Predictions of a model fitted to DFT:

Compound & Space group & System & Functional & Remark & Result \\
\hline
Er2HfS5 & Pnma & Ni on Hf's site & ML-HSE06 & further charges may be stable; 4f levels left out & (0/-1) level relative to the valence band maximum 0.39 eV \\
Al$_{0.4375}$Ga$_{0.5625}$P$_{0.6875}$Sb$_{0.3125}$–Si$_{0.96875}$Ge$_{0.03125}$ heterointerface on a (001) Si substrate & - & - & ML-HSE06 + SOC & this method failed a lab check & electron barrier from Al$_{0.4375}$Ga$_{0.5625}$P$_{0.6875}$Sb$_{0.3125}$ into Si$_{0.96875}$Ge$_{0.03125}$ -0.26 eV \\
FeCu3Pt2 & P6/mmm & - & ML-r2SCAN & - & estimated bandgap energy 0.00 eV \\
As$_2$Cu$_3$Rb$_3$ & I4/m, tetragonal & - & ML-r2SCAN & - & ε$_{inf}$ 6.47 \\
ScAl3N36 & R-3 & - & ML-r2SCAN & - & m$_h$ 13.9 m_0 \\
AgCuCdSiSe4 & I-4 & Pm on Cd's site & ML-HSE06 & further charges may be stable; 4f levels left out & (+1/0) level relative to the valence band maximum 1.36 eV \\
Hg0.6875Zn0.3125Te/Cd0.8125Mg0.1875Te on CdTe(001) & - & - & ML-HSE06 + SOC & this method failed a lab check & hole barrier from Hg$_{0.6875}$Zn$_{0.3125}$Te into Cd$_{0.8125}$Mg$_{0.1875}$Te 0.50 eV \\
In$_{0.625}$Ga$_{0.375}$As–In$_{0.5}$Al$_{0.375}$Ga$_{0.125}$As heterointerface on a (110) In$_{0.6875}$Al$_{0.3125}$P substrate & - & - & ML-HSE06 + SOC & this method failed a lab check & hole barrier from In$_{0.625}$Ga$_{0.375}$As into In$_{0.5}$Al$_{0.375}$Ga$_{0.125}$As 0.26 eV \\
Au4ZnAl3 & Im-3m & (211) surface & ML-r2SCAN & - & E$_{vac}$ − E$_F$ 4.59 eV \\
Gd$_2$O$_{11}$Po$_4$ & C2/c, monoclinic & polonium vacancy (V$_\text{Po}$) & ML-r²SCAN with HSE06 band edges & further charges may be stable & (0/-1) level relative to the valence band maximum 1.05 eV \\
Ni$_2$PtSb$_6$ & P-31m, trigonal & - & ML-r2SCAN & - & shear modulus of elasticity 57 GPa \\
CaCdTe$_2$ & P-42$_1$m, tetragonal & neutral calcium vacancy (V$_\text{Ca}$), Ca-rich growth conditions & ML-r²SCAN+rVV10 & - & E$_{form}$ 5.37 eV \\
N$_5$Ra$_5$Tc & P-1, triclinic & - & ML-r²SCAN+rVV10 & - & shear modulus of elasticity 17.3 GPa \\
film of rhodium(111) on corundum-structured gallium oxide (0001) & - & - & ML-r²SCAN+rVV10 with HSE06 band edges & - & n-type SBH 2.14 eV \\
BaCuPd$_2$Sr$_2$ & C2/m, monoclinic & - & ML-r2SCAN & - & shear modulus of elasticity 14.1 GPa \\
Bi$_6$Br$_3$IO$_8$Tl$_2$(100) surface & I222, orthorhombic & - & ML-r2SCAN & - & ionisation energy 5.78 eV \\
C14H15NO6 & P-1 & neutral O vacancy, O-rich & ML-r²SCAN+rVV10 & - & E$_{form}$ 1.87 eV \\
a-Si$_{22.1}$La$_{7.8}$B$_{5.7}$O$_{64.4}$ & - & - & ML-r²SCAN+rVV10 & a learned potential made the glass & modulus of elasticity in tension 60 GPa \\
amorphous SiO2/HfO2 with an oxide layer of 75% Pb and 25% Ta & - & - & ML-r2SCAN & a learned potential made the glass; this method failed a lab check; the HfO2 is largely crystalline & V$_{th}$ shift -0.729 V \\
a-Ga$_{31.1}$Ta$_{6.4}$O$_{62.5}$ & - & - & ML-r2SCAN & a learned potential made the glass & dielectric constant κ (static) 12.2 \\
Ag$_6$As$_4$FO$_{13}$ & Cm, monoclinic & - & ML-r2SCAN & - & compression modulus 59 GPa \\
Ac$_4$F$_{13}$K & I-4, tetragonal & - & ML-HSE06 & - & estimated bandgap energy 9.04 eV \\
CuInNiSc & P4/mmm, tetragonal & - & ML-r2SCAN & - & plasma frequency ω$_p$ 4.96 eV \\
gallium nitride with a Hf$_{0.7}$Zr$_{0.3}$O$_2$ overlayer & - & - & ML-r²SCAN with hybrid band edges & a learned potential made the glass; this method failed a lab check & electron injection barrier 1.67 eV \\